Predictions of a model fitted to DFT for real and hypothetical materials (not calculations).

formula & symmetry & functional & remark & result \\
\hline
monoclinic Sr₂P₃O₈(OH) & P2₁/m & ML-r2SCAN+U & - & hole density-of-states effective mass 11 mₑ \\
orthorhombic La₃Pt₂Mg₇ & Cmmm & ML-r2SCAN meta-GGA & - & position of the lowest plasmon resonance 11 eV \\
tetragonal La₄Mg₃Ni & P4/mmm & ML-r2SCAN meta-GGA & - & bulk modulus B 37 GPa \\
Ni(001) on CaTiO3(001) (orthorhombic perovskite structure) & - & ML-r2SCAN+rVV10 & this method failed a lab check & Young–Dupré contact angle 116 ° \\
NbPtSc & Cmme & ML-r2SCAN meta-GGA & - & N(E_F) including spin-orbit coupling 0.62 per eV per atom \\
tetragonal Ba₂PdCo₄Sn₃ & P4̄m2 & ML-r2SCAN meta-GGA & - & Im ε_inter at ħω = 1.5 eV 21 \\
monoclinic K₂La₆N₂Te₇ & C2/m & ML-r2SCAN+rVV10 and PBEsol & - & refraction index 2.7 \\
orthorhombic YNi₂CP & Cmcm & ML-r2SCAN meta-GGA & - & elastic tensor component C12 109 GPa \\
rhombohedral K₂Pt(IO₃)₆ & R3̄ & ML-r2SCAN meta-GGA & - & Fröhlich coupling constant α for holes 7 \\
cubic Ra₃FeO₄ & P4̄3m & ML-r2SCAN+U & - & site magnetic moment (max.) 3.2 Bohr magnetons \\
ScGeRh5O12 & R-3m & ML-r2SCAN meta-GGA & - & lowest Drude plasma frequency 0.6 eV \\
tetragonal BAgOS & P4/nmm & ML-r2SCAN meta-GGA & - & polaron binding energy for holes 77 meV \\
CsMgCd3Sb3 & P21212 & ML-r2SCAN + SOC & - & valence-band spin-splitting strength α_v 0.324 eV Å \\
hexagonal In(OH)₃ & P6₃/m & ML-r2SCAN meta-GGA & - & universal anisotropy factor A_U 0.5 \\
ZrNiSi & P-62m & ML-r2SCAN meta-GGA & - & absorption cross section per unit volume of a small sphere in water from 400 to 700 nm 12 μm²/μm³ \\
Ta3Sn on Si(111) & - & ML-r2SCAN with HSE06 band edges & this method failed a lab check & Schottky barrier Φ_p 0.7 eV \\
P63mc PbI2(0001) [4H polytype] on P41212 TeO2(101) & - & ML-r2SCAN+rVV10 with HSE06 band edges & - & conduction band lineup (film measured from the substrate) -1.5 eV \\
barytocalcite BaCa(CO₃)₂ & - & ML-r2SCAN meta-GGA & - & phonon band center 526 cm⁻¹ \\
monoclinic Ti₃Ge₈Ru & Cm & ML-r2SCAN meta-GGA & - & lowest Drude plasma frequency 2.2 eV \\
orthorhombic PtGe(011)/tetragonal TaRu(110) & - & ML-r2SCAN+rVV10 & - & work function of the film minus that of the substrate 0.2 eV \\
cubic MgZrF₆ & - & ML-r2SCAN + SOC & - & valence-band spin-splitting strength α_v 0.000 eV Å \\
Sc4SbNC2 & P-6m2 & ML-r2SCAN meta-GGA & - & reflectivity for light of wavelength 450 nm 39 % \\
Pt2CuAl4 & R-3m & ML-r2SCAN meta-GGA & - & elastic tensor component C11 211 GPa \\
Ba2OsO6 & Fm-3m & ML-r2SCAN + SOC & - & SOC-corrected r2SCAN band gap 1.3 eV \\